Within ML-HSE06, the point defect V_O in Y3O4I (space group P4/mmm) (remark: further charges may be stable) is found to have an E(+1/0) - E_VBM of 3.27 eV.
a-SnSiWOx (Sn:Si:W = 83:11:6) was studied in ML-r2SCAN with HSE06's shift (remark: a learned potential made the glass; this method failed a lab check), where its estimated optical band gap E_g from the Tauc plot equals 2.78 eV.
1L PtSe2 on a VSe2 electrode was studied in ML-r2SCAN+rVV10 with HSE06 band edges (remark: this method failed a lab check), where its Φ_Bn equals 1.00 eV.
Within ML-r2SCAN+rVV10, I4/mcm Mo5Si3(101) on P-3m1 ZrS2(0001) (remark: this method failed a lab check) is found to have an interfacial work of separation of 1.56 J/m^2.